Surrogate-model predictions

ML-r2SCAN+rVV10 gives a film of Fd-3m LuRh2(111) on P6/mmm TaB2(0001) a work of separation (WoS) of 5.59 J/m².
ML-r2SCAN+rVV10 predicts that a film of Pm-3n W(100) on R-3m B6P(0001) (remark: this method failed a lab check: work of separation) has a work of separation (WoS) of 4.61 J/m².